ML-RPBE predicts that the (01-1) surface of SrMgNi4Ge2Ir (P1) has a N adsorption energy (RPBE) of -0.21 eV.
ML-HSE06 + spin-orbit coupling predicts that the CdxMg1−xSe (x = 0.125)/GaAs heterojunction on InP(110) (remark: this method failed a lab check) has a valence band step from the second layer to the first layer of -1.80 eV.
ML-r2SCAN meta-GGA gives amorphous GeSiTeS (atomic ratio Ge:Si:Te:S = 16:3:30:51) (remark: a learned potential made the glass) a static dielectric constant ε0 of 11.3.
ML-HSE06 hybrid DFT gives a (110)-oriented surface of CuGeAsS (Pmn21, No. 31) (from the bulk band edges) an ionisation energy of 5.10 eV.